| Formula | Space group | Method | Remark | Result |
|---|---|---|---|---|
| rhombohedral GeTe(11$\bar{2}$0)/AgAlO$_2$(10$\bar{1}$0) stack, lattice match 2 | - | ML-r2SCAN+rVV10 with HSE06 band edges | - | valence band discontinuity ΔE$_v$ (positive if higher in GeTe) 2.19 eV |
| amorphous Sm0.6Hf0.4O1.7 on 4H-SiC | - | ML-r2SCAN with hybrid band edges | a learned potential made the glass; this method failed a lab check; 4f levels left out | ΔE$_c$ (Sm$_{0.6}$Hf$_{0.4}$O$_{1.7}$ relative to 4H-SiC) 0.23 eV |
| Cl4 Cs2 I2 Ti1 | I4/mmm | ML-r2SCAN+rVV10 | - | formation enthalpy -1.93 eV atom⁻¹ |
| Be3 Cu13 Ge2 | P$\bar{6}$m2 | ML-r²SCAN | - | average linear thermal expansion coefficient at 300 K 17.2 10⁻⁶/K |